Every entry in this file is a machine-learned estimate of what the listed functional would return, not a calculated or measured result. Some random noise has been added.

For the complex binding energy (sum of the two neutral formation energies minus that of the neutral pair) of the Mn-on-La substitution and Ba substituting for La on neighbouring sites in hexagonal La2O3, ML-predicted HSE06 yields 0.9 eV.
According to ML-predicted HSE06, the pair binding energy (energy of the isolated neutral defects minus that of the neutral pair) for the Se_O substitutional defect and a single Ag interstitial in adjacent positions in the quartz-type GeO2 lattice equals about -0.17 eV.
The pair dissociation energy (energy needed to split the neutral pair into isolated neutral defects) for Sc occupying one Si site as a nearest neighbour of a single Pd interstitial in SiC (F-43m), according to ML-predicted HSE06, is 2.32 eV.
This section concerns the first-neighbour pair formed by Pd at an interstitial site and Sr substituting for Si in SiC (F-43m), whose pair binding energy (neutral charge states, negative if unbound) in ML-predicted HSE06 is about 2.8 eV.
Using ML-predicted HSE06, we find that the defect-pair binding energy (all species neutral, positive for attraction) for the nearest-neighbour pair of O at an interstitial site and substitutional Mn on the Ga site in wurtzite GaN is about 1.35 eV.
Within ML-predicted HSE06, the neutral-state binding energy for Cu2O containing the Te-on-O substitution and S occupying one O site as nearest neighbours comes to -0.4 eV.
Question: For the nearest-neighbour configuration of N at an interstitial site and Mg occupying one Cu site in cuprite Cu2O, what is the pairing energy (isolated neutral defects minus neutral pair, positive if bound) in ML-predicted HSE06? Answer: 2.2 eV.
Q: What is the ML-predicted HSE06 association energy (energy released on pairing, with all species neutral) for a pair of adjacent defects in polar orthorhombic HfO2 comprising a vacant O site and substitutional In on the Hf site? A: 4.18 eV.
The ML-predicted HSE06 number for the pairing energy (isolated neutral defects minus neutral pair, positive if bound) of Cl at an interstitial site directly beside a single Hf interstitial in α-Al2O3 is about 7.2 eV.
ML-predicted HSE06 predicts the binding energy (drop in energy from two distant neutral defects to one neutral pair) for Al2O3 (R-3c) containing Ni at an interstitial site and an extra H atom between lattice sites as nearest neighbours to be 1.16 eV.
Estimated neutral binding energy (referenced to the two isolated neutral defects, positive if pairing is favoured) for Hf0.5Zr0.5O2 in hafnia's polar orthorhombic form, with Hf and Zr in alternate (001) planes containing Co substituting for Hf and the O monovacancy as nearest neighbours (ML-predicted HSE06): about 3.8 eV.
